Values estimated by a neural network for known or invented materials (not first-principles results).

| Formula | Space group | Method | Specific heat cv at 298 K [J/(g K)] |
|---|---|---|---|
| IrGe | Pm-3m, No. 221 | ML-r2SCAN | 0.19 |
| ScAgSnSe5 | P1, No. 1 | ML-r2SCAN+rVV10 | 0.29 |
| CrSb2Te6 | C2/m, No. 12 | ML-r2SCAN+rVV10 | 0.21 |
| Fe4B3Te12Pd3Se | P4mm, No. 99 | ML-r2SCAN+rVV10 | 0.24 |
| SrV2O4 | I41/a | ML-r2SCAN+U | 0.54 |
| Rb4Na2O3 | P4mm | ML-r2SCAN | 0.48 |
| Li4Zr3S8 | R-3m, No. 166 | ML-r2SCAN | 0.61 |
| CaLaCuTe3 | P-3m1, No. 164 | ML-r2SCAN+rVV10 | 0.23 |
| Sr4CuO5 | Pmn21 | ML-r2SCAN | 0.44 |
| LiLaTi2O6 | Pmc21, No. 26 | ML-r2SCAN | 0.57 |
| MnCe2SeS3 | P1, No. 1 | ML-r2SCAN | 0.33 |
| MnGaMoO6 | P42nm | ML-r2SCAN+U | 0.51 |
| Ti3Cu4Sn4 | I-42m | ML-r2SCAN | 0.29 |
| Cs9BaIn3NiSe12 | C2/m, No. 12 | ML-r2SCAN+rVV10 | 0.23 |
| ICl3 | Cmc21, No. 36 | ML-r2SCAN+rVV10 | 0.41 |
| LuCoIrO6 | P312, No. 149 | ML-r2SCAN+U | 0.32 |